Estimates, from a fitted model

Columns: ML-estimated bulk modulus B [GPa]; ML-estimated atomic volume [Å³]
TiNi2O4: 180 10.27
Pd0.65Ag0.4Te: 77 22.5
Bi2OsHo6: 68 26.9
AsNO: 39 14.89
HfTaZrAl (Im-3m): 120 19.63
Ge2CoB2: 170 11.12
Mn0.74LaGa0.26O3: 150 12.15
NaCaMg2Br7: 21 28.7
FeP3: 140 13.95
B50Cu2 (P-4n2): 190 7.58
KCs2AsO4 (Cmc21): 32 20.9
SrLaSi4N7: 170 12.04
Mn0.9Rh0.1: 110 13.22
Fe2NaF7: 49 12.72
TiSrGe2O7: 100 13.24
FeMn: 140 11.99
Fe5Si8Ti: 180 12.42
SrFe2As1.52P0.48: 69 18.35
VNbCr2O8: 120 11.58
YEuTe3: 41 33.0
CsFe2S0.9Se2.1: 20 26.8
Li2.6K0.4P (P63/mmc): 28 17.57
Gd0.96Nd0.04Sb: 62 30.2
FeSBr: 22 22.1
HSr4(BN2)3: 75 14.59
NiSiO3 (C2/c): 130 10.31
Zn0.9Fe0.1Se: 62 22.7
VPO: 180 11.61
H2CIO4: 19 12.66
TbAlGe: 80 20.4
Ag2CsBO3 (Pmmn): 44 17.14
Cu12Ce2Sb7 (P63/m): 80 18.27